Machine-learned estimates follow: all values approximate what the named method would give, and none is a calculation or measurement. Some random noise has been added.

Surrogate HSE06 | silicon with interstitial vanadium sitting right next to the Sb-on-Si substitution | pair stabilization energy (energy saved by combining two neutral defects into a neutral complex) | 0.4 eV
The predicted binding energy for Zn substituting for Ge in the first coordination shell of substitutional Mg on the Si site in SiGe, ordered as zinc blende (the real alloy is random) (remark: all defects neutral), using surrogate HSE06, is about 1.39 eV.
For the pair dissociation energy (energy needed to split the neutral pair into isolated neutral defects) for Te substituting for Ge paired with the Ta-on-Ge substitution at nearest-neighbour distance in germanium, the surrogate HSE06 value is 1.13 eV.
Q: What is the surrogate HSE06 pair binding energy (energy of the isolated neutral defects minus that of the neutral pair) for germanium with an interstitial Na atom sitting right next to Na at an interstitial site? A: 0.99 eV.
For one Ru atom in an interstitial position directly beside substitutional Y in Ge (Fd-3m), we find the surrogate HSE06 binding energy (energy released when two neutral defects form a neutral pair) to be 2.5 eV.
This section concerns Fe on a host lattice site adjacent to Ba occupying one Ge site in Ge (remark: all defects neutral), whose defect-pair binding energy in surrogate HSE06 is 1.6 eV.
For Mg substituting for Si in the first coordination shell of Sb on the Ge sublattice in SiGe (F-43m), the binding energy (drop in energy from two distant neutral defects to one neutral pair) expected from surrogate HSE06 is 1.5 eV.
Result for a complex of the F interstitial and a single Hf interstitial at nearest-neighbour separation in SiGe (F-43m), surrogate HSE06 level, pair dissociation energy (energy needed to split the neutral pair into isolated neutral defects): about 1.3 eV.
Applied to the Al3GeV cluster in silicon (remark: all defects neutral), surrogate HSE06 gives the total vacancy-dopant binding energy as 3.9 eV.
With surrogate HSE06, the neutral binding energy (referenced to the two isolated neutral defects, positive if pairing is favoured) for vanadium substituting for Ge adjacent to a single Sc interstitial in SiGe is about 1.6 eV.
This section concerns the nearest-neighbour pair of Fe at an interstitial site and a single Ru atom replacing Si in SiGe, whose binding energy (neutral pair relative to its separate neutral parts, positive if bound) in surrogate HSE06 is 1.4 eV.
The surrogate HSE06 number for the neutral binding energy (referenced to the two isolated neutral defects, positive if pairing is favoured) of the nearest-neighbour configuration of the vanadium-on-Si substitution and a single Pd atom replacing Si in SiGe is about 1.3 eV.
We report the surrogate HSE06 binding energy for the Pt interstitial in the first coordination shell of Br on the Ge sublattice in SiGe (remark: all defects neutral) as 2.50 eV.
Surrogate HSE06 pairing energy (isolated neutral defects minus neutral pair, positive if bound) for SiGe, ordered as zinc blende (the real alloy is random) containing an interstitial Co atom and the Zr interstitial as nearest neighbours: 1.6 eV.
